Rough figures, taken from calculations and perturbed at random

We ran approximate HSE06 on Si on Hf's site next to interstitial Cu in monoclinic HfO2 and found that its binding energy of the complex formed via Si_Hf(0) + Cu_i(+2) → Si_Hf–Cu_i(+2) is 1.3 eV.

When the Mg_Al-Y_Al complex in α-Al2O3 is calculated with approximate HSE06, the charge-neutral pair binding energy is 0.08 eV.

We ran approximate HSE on substitutional vanadium on the silicon site adjacent to substitutional phosphorus on the silicon site in 4H-SiC and found that its binding energy (isolated defects minus complex) for (P<sub>Si</sub>–vanadium<sub>Si</sub>)<sup>•</sup> from P<sub>Si</sub><sup>•</sup> + vanadium<sub>Si</sub><sup>×</sup> is 0.47 eV.